Surrogate-model predictions

ordered Hf$_{0.5}$Zr$_{0.5}$O$_2$ [Pc, #7], tantalum–tantalum defect pair ($\mathrm{Ta_{Hf}}$–$\mathrm{Ta_{Hf}}$), ordered alloy phase; estimated DFT-HSE06; binding energy of the complex for $\mathrm{Ta_{Hf}}$′ + $\mathrm{Ta_{Hf}}^{×}$ -> ($\mathrm{Ta_{Hf}}$–$\mathrm{Ta_{Hf}}$)′ (positive = bound) 0.28 eV